1. MgAl$_{6}$SiAs$_{8}$ (space group P-42$_{1}$m, No. 113): ML-r2SCAN clamped-ion dielectric permittivity ε(∞) 8.3